Estimates for ideal, clean interfaces

## Fm-3m TiC(100) on Fm-3m Th(100)
ML-r2SCAN+rVV10 results
W_sep: 2.87 J m-2

## Co₂MnGa(110) (Fm3̄m)/magnesium iodide (011̄1) (P3̄m1) stack
ML-r2SCAN+rVV10 results
remark: this method failed a lab check: work of separation
W_sep: 0.67 J m-2

## aluminum fluoride (011̄2) (R3̄c)/neodymium orthoborate (101) (Pnma) stack
ML-r2SCAN+rVV10 results
W_sep: 1.1 J m-2

## Pmmn RuB2(110) on Fm-3m CaF2(110)
ML-r2SCAN+rVV10 results
remark: this method failed a lab check: work of separation
W_sep: 1.04 J m-2

## LuRh₂(110) (Fd3̄m)/rubidium tetrafluoroaluminate (001) (P4/mbm) stack
ML-r2SCAN+rVV10 results
remark: this method failed a lab check: work of separation
W_sep: 0.28 J m-2

## zirconium dihydride (101) (I4/mmm)/yttrium disilicide (101̄1) (P6/mmm) stack
ML-r2SCAN+rVV10 results
W_sep: 1.69 J m-2

## beryllium(101̄0) (P6₃/mmc)/TbMg(111) (Pm3̄m) stack
ML-r2SCAN+rVV10 results
W_sep: 2.23 J m-2

## zirconium monosilicide (010) (Cmcm)/hafnium oxide (001) (P4₂/nmc) stack
ML-r2SCAN+rVV10 results
remark: this method failed a lab check: work of separation
W_sep: 1.03 J m-2

## alumina(100) (C2/m)/palladium diselenide (001) (Pbca) stack
ML-r2SCAN+rVV10 results
W_sep: 0.42 J m-2

## Ti(0001) on YB6(111) (calcium hexaboride structure)
ML-r2SCAN+rVV10 results
remark: this method has passed no lab check, and failed one on pairs that react
W_sep: 3.88 J m-2

## PtSn(101̄0) (P6₃/mmc)/niobium diboride (101̄1) (P6/mmm) stack
ML-r2SCAN+rVV10 results
W_sep: 1.78 J m-2

## Pm-3m YPt3(110) on I-42d CdGeAs2(110)
ML-r2SCAN+rVV10 results
remark: this method failed a lab check: work of separation
W_sep: 3.05 J m-2

## Pnma IrSi(010) on P6/mmm NdGa2(10-11)
ML-r2SCAN+rVV10 results
W_sep: 2.92 J m-2

## Pnma Pd3B(110) on P42/mnm MoO2(001)
ML-r2SCAN+rVV10 results
W_sep: 1.92 J m-2

## zirconium monosilicide (010) (Cmcm)/potassium sulfate (001) (Pnma) stack
ML-r2SCAN+rVV10 results
remark: this method failed a lab check: work of separation
W_sep: 0.37 J m-2

## ScAlN₂(110) (Pmc2₁) [wurtzite (10-10)]/lithium hexafluorozirconate (101̄0) (P3̄1m) stack
ML-r2SCAN+rVV10 results
W_sep: 1.24 J m-2